Formula & Space group & Case & Theory & Remark & Result \\
\hline
tetragonal garnet CaGeO3 & - & Sn substitutional on Ge, growth conditions giving the lowest defect formation energy & ML-r2SCAN with HSE06 band edges & further charges may be stable & energy of defect formation with the Fermi level at the gap centre 0.3 eV \\
tetragonal NbRu(101) on top of tetragonal SrO2(001) & - & - & ML-r2SCAN+rVV10 & this method failed a lab check & work of interfacial separation 6.4 J/m² \\
ordered GaSb0.125As0.875 & F-43m, cubic & H interstitial & an ML model of the study of a defect (r2SCAN, against HSE06's band edges) & further charges may be stable & defect formation energy E_f (EF at midgap, most favorable chemical potentials) 2.0 eV \\
ordered LaZr3Al0.5Ga1.5P6 & P31m, trigonal & - & ML-DFT-PBEsol & - & bulk modulus B0 101 GPa \\